In Si₃Bi₂, ML-estimated P-wave velocity is 3.7 km/s.